Machine-learning estimates, not calculations

* diamond cubic Si in Fd-3m, complex of the vanadium interstitial and Zn on a lattice site: ML-HSE06 hybrid DFT binding energy Eb (energy released on pairing) for Zn_Si^{1-} + vanadium_i^{1+} ⇌ (Zn_Si–vanadium_i)^{0} 1.96 eV
* cubic BAs in F-43m, Zr on B's site next to interstitial Na: ML-HSE06 hybrid DFT binding energy Eb (energy released on pairing) for Zr_B^{1+} + Na_i^{1+} + 2 e⁻ ⇌ (Zr_B–Na_i)^{0} 0.22 eV
* zinc-blende Si0.5Ge0.5 in F-43m, (Mg_Si–Be_Ge) defect complex, chemically ordered alloy: ML-predicted HSE06 hybrid DFT (remark: shallow levels aren't counted) (0/1-) charge transition level above the VBM 0.05 eV
* 2H-MoS2 in P6_3/mmc, (Ni_i–Cu_i) defect complex: ML-predicted HSE06 hybrid DFT (remark: shallow levels aren't counted) (0/1-) charge transition level above the VBM 1.37 eV
* zircon-type HfSiO4, (Zr_Hf–Ti_Si) defect complex: ML-estimated HSE06 hybrid DFT (remark: shallow levels aren't counted) (1+/0) charge transition level above the VBM 0.17 eV
* α-quartz SiO2 in P3_221, (O_i–Zn_Si) defect complex: ML-estimated HSE06 hybrid DFT binding energy Eb (energy released on pairing) for Zn_Si^{0} + O_i^{1+} ⇌ (Zn_Si–O_i)^{1+} 2.3 eV
* β-Si3N4 in P6_3/m, (Si_N–In_Si) defect complex: ML-estimated HSE06 hybrid DFT binding energy Eb (energy released on pairing) for In_Si^{1-} + Si_N^{1-} ⇌ (In_Si–Si_N)^{2-} -0.49 eV
* beta-Ga2O3 in C2/m, (C_Ga–Be_Ga) defect complex: ML-estimated HSE06 hybrid DFT binding energy Eb (energy released on pairing) for Be_Ga^{1-} + C_Ga^{1+} ⇌ (Be_Ga–C_Ga)^{0} 0.62 eV
* 4H-SiC in P63mc, As on C's site next to Mg on Si's site: ML-predicted HSE06 hybrid DFT binding energy Eb (energy released on pairing) for As_C^{1+} + Mg_Si^{2-} ⇌ (As_C–Mg_Si)^{1-} 1.17 eV
* zinc-blende GaP in F-43m, Si on Ga's site next to Ta on Ga's site: ML-predicted HSE06 hybrid DFT (remark: shallow levels aren't counted) (2+/1+) charge transition level above the VBM 0.91 eV
* baddeleyite (ZrO2), (F_i–I_O) defect complex: ML-estimated HSE06 hybrid DFT binding energy Eb (energy released on pairing) for I_O^{2+} + F_i^{0} ⇌ (I_O–F_i)^{2+} 1.62 eV
* wurtzite GaN in P63mc, F on N's site next to Sn on Ga's site: ML-predicted HSE06 hybrid DFT binding energy Eb (energy released on pairing) for p-type limit, EF = Ev -1.38 eV
* monoclinic HfO2 in P2_1/c, Ti_i migration, q = 0: ML-predicted HSE06 hybrid DFT migration barrier 2.7 eV
* hexagonal La2O3 in P-3m1, C on La's site next to interstitial Co: ML-HSE06 hybrid DFT binding energy Eb (energy released on pairing) for n-type limit, EF = Ec 1.79 eV
* zinc-blende ZnSe, (N_Se–Ba_Zn) defect complex: surrogate HSE06 hybrid DFT (remark: shallow levels aren't counted) (0/1-) charge transition level above the VBM 0.06 eV
* diamond-cubic Ge in Fd-3m, (Fe_Ge–Au_Ge) defect complex: surrogate HSE06 hybrid DFT binding energy Eb (energy released on pairing) for n-type limit, EF = Ec 0.56 eV
* theta-Al2O3 in C2/m, Ge on Al's site next to Mg on Al's site: estimated HSE06 hybrid DFT (remark: shallow levels aren't counted) (0/2-) charge transition level above the VBM 5.67 eV
* zinc-blende GaAs, (Cr_i–Sn_Ga) defect complex: ML-HSE06 hybrid DFT binding energy Eb (energy released on pairing) for neutral pair from neutral constituents 0.1 eV
* InGaZnO4 in P2/m, (F_i–Ca_Zn) defect complex, chemically ordered alloy: ML-HSE06 hybrid DFT binding energy Eb (energy released on pairing) for Ca_Zn^{0} + F_i^{0} ⇌ (Ca_Zn–F_i)^{0} 0.58 eV
* BN in F-43m, (Ga_B–Ga_B) defect complex: ML-estimated HSE06 hybrid DFT (remark: shallow levels aren't counted) (0/1-) charge transition level above the VBM 5.57 eV
* bromellite (BeO), (Zr_Be–Ca_Be) defect complex: ML-predicted HSE06 hybrid DFT binding energy Eb (energy released on pairing) for EF = Ev + Eg/2 0.28 eV
* In2O3 in Ia-3, He migration by the interstitial mechanism, bixbyite, charge +2: ML-r2SCAN meta-GGA migration barrier 1.09 eV
* diamond (C), (Sn_C–Si_C) defect complex: ML-predicted HSE06 hybrid DFT (remark: shallow levels aren't counted) (2+/1+) charge transition level above the VBM 0.2 eV
* fluorite CaF2, (Mn_i–La_Ca) defect complex: ML-estimated HSE06 hybrid DFT (remark: shallow levels aren't counted) (0/1-) charge transition level above the VBM 9.44 eV